Surrogate-model predictions

Q: What does surrogate r2SCAN+rVV10 give for Pd$_4$Se(100) grown on BaZnO$_2$(0001) (remark: this method failed a lab check: work of separation)?
A: The work of separation per unit area is 1.4 J m⁻².